Predictions of a model fitted to DFT for known or invented materials (not calculations):

hexagonal Y3WO6(AlO3) (P6_3), (11-20) slab by ML-r2SCAN meta-GGA => E_surf 1.2 J/m²
AlZrTaO6 (Pbcn), (111) surface by ML-r2SCAN meta-GGA => E_surf 1.4 J/m²